Estimates for ideal, clean interfaces

Fm-3m Ag(100) on Fm-3m Al(100) by estimated r2SCAN+rVV10 -> work of separation W_sep 2.4 J m⁻²
C2/c Cu6Sn5(110) on Pm-3m FeRh(100) by estimated r2SCAN+rVV10 -> work of separation W_sep 3.2 J m⁻²
film of fcc Ag(111) on cubic PtAl(110) by estimated r2SCAN+rVV10 -> work of separation W_sep 2.2 J m⁻²
I4/mmm In(001) on I4/mcm TlInSe2(100) by estimated r2SCAN+rVV10 (remark: this method failed a lab check: work of separation) -> work of separation W_sep 0.3 J m⁻²